Approximate values: calculated results with some random noise added.

The predicted hole barrier for crystalline Tc3Al on amorphous HfO2 (remark: a learned potential made the glass; doubtful), using approximate r2SCAN with HSE06 band edges, is 4.12 eV.
Modelling vanadium migration by the interstitial mechanism in LaAlO3 (R-3c, rhombohedral, charge +2, unpaired electrons: 3) with approximate DFT-r2SCAN, one finds that the upper bound on the migration barrier (in all three dimensions) is about 0.68 eV.
The approximate dielectric-dependent hybrid + spin-orbit coupling number for the hole barrier from the first layer into the second of the junction between Ba0.5Sr0.5Ti0.5Ge0.5O3 and Ag0.5K0.5TaO3, pseudomorphic on SrTiO3(001) is -0.19 eV.
Approximate DFT-r2SCAN predicts the segregation energy per defect for a Σ3(112) grain boundary in Cu with O in hole 1 and O in hole 2 and O for its tight atom to be -0.92 eV.
Applied to cubic BaF2(111)/rhombohedral GeSb2Te4(0001), approximate r2SCAN+rVV10 gives the work of separation as 0.0 J/m².
Next is B migration by the interstitial mechanism in ZrSiO4 (I41/amd, zircon-type, charge +3), where approximate DFT-r2SCAN puts the upper bound on the migration barrier (in all three dimensions) at about 2.22 eV.
Within the approximate PBE0 approximation, the transition level above valence band (+5/+3) for a complex of nitrogen on the oxygen site and strontium on the lanthanum site (N_{O}–Sr_{La}) in rhombohedral AlLaO3 (No. 167) (remark: N_O–Sr_La(+5) may not be converged) takes the value 0.60 eV.
Property: work of separation; system: orthorhombic Ag3AsS4(010)/trigonal ZrS2(0001); approximate r2SCAN+rVV10 value: about 0.15 J/m².
Note that the approximate r2SCAN+rVV10 with HSE06 band edges hole barrier from the lower sheet into the upper for 1L-SnSe2/1L-PbI2 (remark: this method failed a lab check: barrier for holes) is about -0.15 eV.
In the case of interstitial molybdenum diffusion in wurtzite GaN (No. 186, charge state +2, unpaired electrons: 2), the migration barrier (within the (0 0 1) plane) from approximate DFT-HSE06 is about 1.43 eV.
